Surrogate-model predictions for materials that may not exist (not simulated directly):

| Crystal | Symmetry | Functional | Result |
|---|---|---|---|
| SmTaON₂ (samarium tantalum oxynitride) | P2₁2₁2₁, #19 | ML-r2SCAN | electronic permittivity 9 |
| GeAsTe | Pnna, #52 | ML-HSE06 | electronic permittivity 10 |
| SrSe₂S | P-42₁m, #113 | ML-r2SCAN and r2SCAN+rVV10 | electronic permittivity 6.8 |
| Ni₃SeO₆ | R3, #146 | ML-HSE06 | electronic permittivity 4.6 |
| H₄C₆S₂OF₃ | C2, #5 | ML-r2SCAN | electronic permittivity by r2SCAN 2.9 |
| cesium indium oxide (CsInO₂) | R-3m, #166 | ML-r2SCAN | electronic permittivity 4.1 |
| Ba2BiGaO6 | R-3m | ML-HSE06, on the structure from r2SCAN | electronic permittivity in HSE06 4.4 |
| cadmium aluminum telluride (CdAl₂Te₄) | I-4, #82 | ML-HSE06 | electronic permittivity 7.0 |
| magnesium gallium chromium sulfide (MgGaCrS₄) | Imma, #74 | ML-r2SCAN and r2SCAN+rVV10 | electronic permittivity 6.9 |
| AgP₂F₁₂ | P-1, #2 | ML-HSE06 | electronic permittivity 2.2 |
| MgFeN2O7 | P-1 | ML-HSE06, on the structure from r2SCAN+U | electronic permittivity 2.7 |
| BaCo2(V2O7)2 | P-1 | ML-r2SCAN+U and HSE06 | electronic permittivity 4.2 |
| C₉H₁₄O₂ | P1, #1 | ML-r2SCAN | electronic permittivity by r2SCAN 2.5 |
| SrNa₄Si₃O₉ | R32, #155 | ML-HSE06 | electronic permittivity 2.4 |
| Bi₂TeS₂ | P3m1, #156 | ML-r2SCAN and r2SCAN+rVV10 | electronic permittivity 15 |
| barium calcium oxide (Ba₂Ca₃O₅) | P3, #143 | ML-HSE06 | electronic permittivity 3.5 |
| Ca2TiWO6 | Cmce | ML-HSE06 | electronic permittivity 6.5 |
| In₂Ba₄Se₂S₅ | P4/mbm, #127 | ML-HSE06 | electronic permittivity 5.2 |
| Li2Er2B2TeO10 | P21/c | ML-HSE06 | electronic permittivity 3.2 |
| Si₁₈C₁₉ | P-4m2, #115 | ML-HSE06 | electronic permittivity 6.4 |
| Sr3SnSeS3 | Pmn21 | ML-r2SCAN | electronic permittivity by r2SCAN 7.2 |
| LiScSe₂O₈ | I-4, #82 | ML-HSE06 | electronic permittivity 3.5 |
| LiCdSbTe2Se2O5 | P21/m | ML-r2SCAN | electronic permittivity 5.9 |
| NbAs₂O₆ | P1, #1 | ML-r2SCAN+U and HSE06 | electronic permittivity 4.0 |